Estimates from a network trained on simulations for known or invented materials (not calculations)

YNiSb(110) (F-43m)/SiB3(010) (Imma) / ML-r2SCAN+rVV10 with HSE06 band edges / VBO (YNiSb relative to SiB3): 1.16 eV
LiAlGe(110) (F-43m)/ZrO2(110) (Fm-3m) / ML-r2SCAN+rVV10 with HSE06 band edges / VBO (LiAlGe relative to ZrO2): 4.34 eV
Fm-3m K2SiF6(111) on Pnma GdScO3(100) / ML-r2SCAN+rVV10 with HSE06 band edges (remark: 4f levels left out) / VBO (K2SiF6 relative to GdScO3): -4.22 eV
SnO2(101) (P42/mnm)/Zn2SnS4(010) (Imma) [spinel (110)] / ML-r2SCAN+rVV10 with HSE06 band edges / VBO (SnO2 relative to Zn2SnS4): -1.82 eV
Cu2CdSiTe4(001) (I-42m)/Si3N4(11-20) (P63/m) / ML-r2SCAN+rVV10 with HSE06 band edges / VBO (Cu2CdSiTe4 relative to Si3N4): 1.80 eV
SrCl2(111) (Fm-3m)/PbTiO3(100) (P4mm), lattice match 2 / ML-r2SCAN+rVV10 with HSE06 band edges / VBO (SrCl2 relative to PbTiO3): -1.16 eV
InSb(110) (F-43m)/SrTe(100) (Fm-3m) / ML-r2SCAN+rVV10 with HSE06 band edges / VBO (InSb relative to SrTe): 0.83 eV
Cs2TeBr6(111) (Fm-3m)/Cs2SnCl6(111) (Fm-3m) / ML-r2SCAN+rVV10 with HSE06 band edges / VBO (Cs2TeBr6 relative to Cs2SnCl6): 1.62 eV
SnSe(010) (Cmcm)/Sr2In2O5(100) (Ima2) / ML-r2SCAN+rVV10 with HSE06 band edges / VBO (SnSe relative to Sr2In2O5): 1.25 eV
InP(100) (F-43m)/Ca3BN3(110) (P4/mmm) / ML-r2SCAN+rVV10 with HSE06 band edges / VBO (InP relative to Ca3BN3): -0.34 eV
Rb2P3(011) (Fmmm)/BaMg2As2(10-11) (P-3m1) / ML-r2SCAN+rVV10 with HSE06 band edges / VBO (Rb2P3 relative to BaMg2As2): 0.15 eV
P63/mmc BaNiO3(10-10) on P3121 Te(10-10) / ML-r2SCAN+rVV10 with HSE06 band edges / VBO (BaNiO3 relative to Te): -1.65 eV